Compound	Symmetry	Case	Functional	Remark	Result
Nb(110) on TaN(10−11) (ε-TaN structure)	-	-	ML-r2SCAN+rVV10	this method failed a lab check	work of separation 4.03 J/m²
a-SiPAlBaOx (Si:P:Al:Ba = 36:34:24:6)	-	-	ML-r2SCAN+rVV10	a learned potential made the glass	density 2.57 g/cm³
Ni₃B/GaN(0001̄) Schottky junction	-	-	ML-r2SCAN with HSE06 band edges	this method failed a lab check	electron barrier 0.70 eV
Pb₂BN	I4̄2d	-	ML-evGW0	-	estimated band gap 0.29 eV
a-Ni–Si (33 at.% Ni and 67 at.% Si, density 2.487 g/cm³)	-	-	ML-r2SCAN+rVV10	a learned potential made the glass	formation energy -0.01 eV/atom
amorphous tin hafnium germanium oxide (Sn₀.₈₇Hf₀.₀₈Ge₀.₀₅O₂)	-	-	ML-DFT-r2SCAN	a learned potential made the glass	static dielectric constant 14.8
Zn₇C₄O₁₉	P1̄	-	ML-r2SCAN and HSE06	-	static dielectric constant 8.5
Cu₂Mg₇S₈	P3̄m1	300 K	ML-r2SCAN+rVV10	-	isotopically pure lattice thermal conductivity 3.01 W/(m K)
scheelite-structured CaWO₄(001)–Re(0001) interface	-	-	ML-r2SCAN+rVV10 with HSE06 band edges	-	electron barrier 1.38 eV
Er₇Al₃C₉ (101̄0)	P6₃/mmc	-	ML-DFT-r2SCAN	-	surface energy 1.65 J/m2
amorphous Ge19Si8As73	-	-	ML-r2SCAN+rVV10	a learned potential made the glass	formation energy 0.03 eV/atom
Ca3P2	I-42d	-	ML-r2SCAN+rVV10	-	mean electron effective mass 0.99 m_e